Output of a DFT surrogate for known or invented materials.

Within ML-r2SCAN meta-GGA, crystalline Zr3Mo on amorphous HfSiO4 with 7 O/nm² between them (remark: a learned potential made the glass) is found to have a work of separation W$_{sep}$ without relaxation of 2.1 J m⁻².
the crystalline HfAlN$_{2}$/a-HfSiO$_{4}$ interface was studied in ML-r2SCAN meta-GGA (remark: a learned potential made the glass), where its work of separation W$_{sep}$ without relaxation equals 2.4 J m⁻².